Estimated by a model fitted to DFT

We ran estimated r2SCAN+rVV10 on P-1 Nb₂Se₉ (001) grown on Fdd2 Sr₃As₄ (110) and found that its work of separation is 0.69 J/m².

We ran estimated r2SCAN+rVV10 on Pm-3n V₃Sn (100) grown on P4/mmm MnPd (001) and found that its work of separation is 3.81 J/m².

We ran estimated r2SCAN+rVV10 on Im-3m Ta (100) grown on Pmn2₁ Ag₃PS₄ (100) (remark: this method failed a lab check: work of separation) and found that its work of separation is 3.41 J/m².

When Im-3m Cr(111) on Fm-3m Rb2O(111) is calculated with estimated r2SCAN+rVV10 (remark: this method failed a lab check: work of separation), the work of separation is 0.43 J/m².

When Fm-3m Cu (100) grown on P-3m1 Sb₂Te (0001) is calculated with estimated r2SCAN+rVV10, the work of separation is 1.37 J/m².

When P6/mmm YbSi2(10-11) on Fm-3m Co2MnSi(110) is calculated with estimated r2SCAN+rVV10, the work of separation is 3.06 J/m².

When Pnma GeS (100) grown on Pbca ZnAs (001) is calculated with estimated r2SCAN+rVV10, the work of separation is 0.4 J/m².

We ran estimated r2SCAN+rVV10 on P6₃/m Ti₃Se₄ (10-10) grown on R3m NiS (02-21) and found that its work of separation is 1.83 J/m².